Within ML-r2SCAN+rVV10 with HSE06 band edges, Fm-3m PbSe(110)/Pmc21 InGaN2(010) [wurtzite (10-10)] is found to have a ΔEv (PbSe relative to InGaN2) of 1.14 eV.

N on O's site in Ba3Yb2O5Cl2 (space group I4/mmm) was studied in ML-r2SCAN with HSE06 band edges (remark: further charges may be stable), where its acceptor level (0/-1) above Ev equals 2.37 eV.